Surrogate-model predictions

{"compound": "P-3m1 CaMg2Sb2(0001) on R-3m BaGeF6(11-20)", "method": "estimated r2SCAN+rVV10", "work of separation [J/m²]": 0.5}
{"compound": "orthorhombic TaNi3(010)/cubic Li2Te(110) interface", "method": "estimated r2SCAN+rVV10", "remark": "this method failed a lab check: work of separation", "work of separation [J/m²]": 1.67}
{"compound": "hexagonal Re(0001)/hexagonal MnAs(10-10) interface", "method": "estimated r2SCAN+rVV10", "work of separation [J/m²]": 2.71}
{"compound": "R-3c Fe2O3(0001) on R-3m TlBiTe2(0001)", "method": "estimated r2SCAN+rVV10", "work of separation [J/m²]": 0.66}
{"compound": "β-Mo2N(001)/cubic AgBr(100) interface", "method": "estimated r2SCAN+rVV10", "remark": "this method failed a lab check: work of separation", "work of separation [J/m²]": 1.36}
{"compound": "hexagonal Hf(0001)/ilmenite-type CaSnO3(10-14) interface", "method": "estimated r2SCAN+rVV10", "remark": "this method failed a lab check: work of separation", "work of separation [J/m²]": 3.79}
{"compound": "Im-3m Cr(100) on Pm-3n Nb3Te(110)", "method": "estimated r2SCAN+rVV10", "work of separation [J/m²]": 4.01}
{"compound": "Fm-3m Cu(110) on R-3m RbDyS2(0001)", "method": "estimated r2SCAN+rVV10", "remark": "this method failed a lab check: work of separation", "work of separation [J/m²]": 0.36}
{"compound": "tetragonal CaO2(001)/tetragonal Zr3GeO8(001) interface", "method": "estimated r2SCAN+rVV10", "work of separation [J/m²]": 0.57}
{"compound": "chalcopyrite AgAlTe2(101)/cubic CdTe(110) interface", "method": "estimated r2SCAN+rVV10", "work of separation [J/m²]": 0.3}
{"compound": "cubic NbC(100)/tetragonal Y2BiO2(103) interface", "method": "estimated r2SCAN+rVV10", "work of separation [J/m²]": 1.3}
{"compound": "cubic LaPt2(110)/olivine-type BeAl2O4(010) interface", "method": "estimated r2SCAN+rVV10", "remark": "this method failed a lab check: work of separation", "work of separation [J/m²]": 1.73}
{"compound": "AlB2-type YSi2(10-11)/TaN(10-11) [P-6m2] interface", "method": "estimated r2SCAN+rVV10", "work of separation [J/m²]": 3.32}
{"compound": "cubic ScAs(100)/tetragonal Ba3TiS5(001) interface", "method": "estimated r2SCAN+rVV10", "remark": "this method failed a lab check: work of separation", "work of separation [J/m²]": 0.66}
{"compound": "monoclinic TiS3(001)/rhombohedral NaInSe2(10-14) interface", "method": "estimated r2SCAN+rVV10", "work of separation [J/m²]": 0.29}
{"compound": "cubic LiCl(100)/cubic HfO2(111) interface", "method": "estimated r2SCAN+rVV10", "work of separation [J/m²]": 0.36}
{"compound": "cubic CaF2(111)/tetragonal CsN3(100) interface", "method": "estimated r2SCAN+rVV10", "work of separation [J/m²]": 0.37}
{"compound": "fluorite-type NiSi2(110)/hexagonal TiB2(0001) interface", "method": "estimated r2SCAN+rVV10", "work of separation [J/m²]": 4.67}
{"compound": "rock-salt InTe(100)/cubic ErSb(100) interface", "method": "estimated r2SCAN+rVV10", "work of separation [J/m²]": 0.99}
{"compound": "hexagonal PtSn(10-10)/hexagonal Zr(10-11) interface", "method": "estimated r2SCAN+rVV10", "work of separation [J/m²]": 3.26}
{"compound": "tetragonal YSi2(001)/cubic BN(100) interface", "method": "estimated r2SCAN+rVV10", "remark": "this method failed a lab check: work of separation", "work of separation [J/m²]": 2.06}
{"compound": "C2/m Ni3Sn4(001) on P4/mmm NbIr(101)", "method": "estimated r2SCAN+rVV10", "work of separation [J/m²]": 3.23}
{"compound": "Pm-3m TbHg(100) on F-43m BN(110)", "method": "estimated r2SCAN+rVV10", "remark": "this method failed a lab check: work of separation", "work of separation [J/m²]": 2.28}
{"compound": "tetragonal WSi2(001)/cubic RbCaF3(100) interface", "method": "estimated r2SCAN+rVV10", "remark": "this method failed a lab check: work of separation", "work of separation [J/m²]": 0.61}
{"compound": "hexagonal Cd(10-10)/perovskite GdGaO3(110) interface", "method": "estimated r2SCAN+rVV10", "remark": "this method failed a lab check: work of separation", "work of separation [J/m²]": 0.67}
{"compound": "cubic GaP(111)A/β-BaO2H2(001) interface", "method": "estimated r2SCAN+rVV10", "work of separation [J/m²]": 1.02}
{"compound": "cubic TiN(100)/orthorhombic Rb2P3(111) interface", "method": "estimated r2SCAN+rVV10", "remark": "this method failed a lab check: work of separation", "work of separation [J/m²]": 0.75}
{"compound": "I4/mcm CuAl2(110) on Pnma ThS2(001)", "method": "estimated r2SCAN+rVV10", "remark": "this method failed a lab check: work of separation", "work of separation [J/m²]": 1.16}
{"compound": "rhombohedral RbNdO2(0001)/ε-GaSe(0001) interface", "method": "estimated r2SCAN+rVV10", "work of separation [J/m²]": 0.28}
{"compound": "Im-3m Nb(110) on Pm-3m NbIr3(111)", "method": "estimated r2SCAN+rVV10", "work of separation [J/m²]": 5.26}
{"compound": "wurtzite-derived Mg2PN3(100)/cubic Ba2MgWO6(100) interface", "method": "estimated r2SCAN+rVV10", "work of separation [J/m²]": 1.44}
{"compound": "orthorhombic Mo2C(111)/tetragonal TaP(101) interface", "method": "estimated r2SCAN+rVV10", "work of separation [J/m²]": 3.82}